Estimated by a model fitted to DFT

Crystal, Method, Remark, Work of separation [J/m²]
Pm-3m FeNi3(100) on Fd-3m HfMo2(100), ML-predicted r²SCAN+rVV10, -, 4.85
Pnnm NiSb2(010)/R-3 MgTiO3(10-14), ML-predicted r²SCAN+rVV10, this method failed a lab check: work of separation, 0.49
F-43m NbFeSb(110) on R-3m CuRhO2(01-12), ML-predicted r²SCAN+rVV10, -, 2.84
I-42d ZnGeAs2(100)/P-43m Cu3NbSe4(100), ML-predicted r²SCAN+rVV10, -, 0.62
I4/mmm WSi2(110)/R-3m NaYS2(10-14), ML-predicted r²SCAN+rVV10, this method failed a lab check: work of separation, 1.15
Fm-3m CaF2(111)/F-43m GaN(111)B, ML-predicted r²SCAN+rVV10, -, 1.17
Ir(001)–Ca-ended CaSnO3(010) interface, ML-predicted r²SCAN+rVV10, this method failed a lab check: a work of adhesion's change between two substrates, 1.37
Fm-3m LuS(100)/Pnnm RuAs2(010), ML-predicted r²SCAN+rVV10, this method failed a lab check: work of separation, 1.9
P6/mmm YB2(11-20) on Pnma Pt2Ge3(001), ML-predicted r²SCAN+rVV10, -, 2.78
P63/mcm Zr5Si3(10-10)/Fd-3m LaRh2(110), ML-predicted r²SCAN+rVV10, -, 4.63
P63/mmc Hf2S(0001) on C2/m Ni3Sn4(001), ML-predicted r²SCAN+rVV10, -, 3.41
R-3m Sb(0001)/P42/nmc ZrO2(001), ML-predicted r²SCAN+rVV10, this method failed a lab check: work of separation, 0.37
Fm-3m YB12(111) on Pm-3m VRh3(100), ML-predicted r²SCAN+rVV10, -, 6
I41/amd MoB(001) on P21/m Zn3Mo2O9(101), ML-predicted r²SCAN+rVV10, this method failed a lab check: work of separation, 1.13
K(110)–Pd-ended PdCoO2(0001) interface, ML-predicted r²SCAN+rVV10, "this method has passed no lab check, and failed one on pairs that react", 1.43
Fm-3m HfN(100) on Pm-3m Pd3Sn(100), ML-predicted r²SCAN+rVV10, -, 3.32
Pnma Pt2Ge3(001) on P63/mmc NiSb(10-10), ML-predicted r²SCAN+rVV10, -, 1.54
Fm-3m LaMg3(111)/R-3m Th3N4(0001), ML-predicted r²SCAN+rVV10, this method failed a lab check: work of separation, 1.39
Pm-3m Ti3InN(100)/P42/mnm ZnF2(100), ML-predicted r²SCAN+rVV10, this method failed a lab check: work of separation, 1.71
P-6m2 TaN(11-20)/I41/amd TbPO4(110), ML-predicted r²SCAN+rVV10, this method failed a lab check: work of separation, 2.07
Cmcm ScGe(001)/P-3m1 CaZn2P2(10-11), ML-predicted r²SCAN+rVV10, this method failed a lab check: work of separation, 1.13
P-3m1 Pr2O3(0001)/R-3m YOF(0001), ML-predicted r²SCAN+rVV10, -, 1.43
Fm-3m ThN(100) on Pnma PtSi(100), ML-predicted r²SCAN+rVV10, -, 3.03
Fm-3m VN(100)/Pnma SrCaSi(001), ML-predicted r²SCAN+rVV10, this method failed a lab check: work of separation, 1.06
Fm-3m PbSe(100)/I4/mmm Ba2ZnN2(101), ML-predicted r²SCAN+rVV10, -, 0.74
Fd-3m Ca2Ta2O7(100)/R-3m BaTiF6(10-10), ML-predicted r²SCAN+rVV10, -, 0.77
P212121 BeO2H2(011)/F-43m GaP(100), ML-predicted r²SCAN+rVV10, -, 0.54
P63/mmc Ti(10-10)/P63/mmc Ru(0001), ML-predicted r²SCAN+rVV10, -, 5.5
P63/mmc YSF(0001)/I-42m Ag2BaGeS4(001), ML-predicted r²SCAN+rVV10, -, 0.69
Pa-3 MgTe2(100)/I-42d SiO2(110), ML-predicted r²SCAN+rVV10, -, 1.33
Pmc21 ScAlN2(010) [wurtzite (10-10)] on R-3c AlF3(10-14), ML-predicted r²SCAN+rVV10, -, 2.28
P63/mmc Hf2S(0001) on P63/mmc Tc(0001), ML-predicted r²SCAN+rVV10, -, 4.86